| Formula | Symmetry | Method | Shear elastic modulus [GPa] |
|---|---|---|---|
| AuBa | Cmcm | ML-r²SCAN | 13.6 |